Approximate values from a learned model for real and hypothetical materials (not simulated directly):

ML-r2SCAN on a learned potential's paths run on MgCo6Ge6 (P6/mmm), Co diffusion via vacancies, path: the easiest finished: migration barrier = 1.54 eV